Neural-network predictions for materials that may not exist (not simulated directly).

ML-r2SCAN+rVV10 predicts that a tetragonal Mo5Si3(110)/cubic SiGe(110) junction, coincidence cell 2 (remark: this method failed a lab check) has an ideal work of separation of 3.19 J/m^2. ML-r2SCAN+rVV10 predicts that a PbFCl-type CaHBr(001)/orthorhombic SiS2(010) junction (remark: this method failed a lab check) has an ideal work of separation of 0.17 J/m^2.